Predictions of a model fitted to DFT for possibly hypothetical materials (not simulated directly)

a (001)-oriented AuPd2Sn2ZnSr2 surface (P-1) was studied in ML-r2SCAN, where its workfunction equals 3.50 eV.
Within ML-r²SCAN+rVV10 with HSE06 band edges, Ba3In2O6(001) (I4/mmm) on a magnesium silicide (110) (Fm-3m) substrate is found to have an E_v(Ba3In2O6) - E_v(Mg2Si) of -2.24 eV.